Compound & Symmetry & Method & Spin polarization of the current [%] \\
\hline
TiMnCo$_{2}$Pt$_{2}$Zn$_{2}$ & P-4m2 & ML-DFT (r2SCAN) & 50 \\
Sr$_{3}$MgCu & P6$_{3}$/mcm & ML-DFT (r2SCAN) & -6 \\
TaFeCPt & I-4m2 & ML-DFT (r2SCAN) & -1 \\
Na$_{2}$GaCo$_{6}$Pt$_{5}$ & P2$_{1}$/m & ML-DFT (r2SCAN) & 59 \\
CuGaSi$_{2}$ & I4/mmm & ML-DFT (r2SCAN) & 19 \\
CoGeO4 & I41md & ML-DFT (r2SCAN) & -92 \\
Ir$_{2}$FeRh$_{3}$ & P4/mmm & ML-DFT (r2SCAN) & 0 \\
LaRuRhP2 & I-4m2 & ML-DFT (r2SCAN) & 10 \\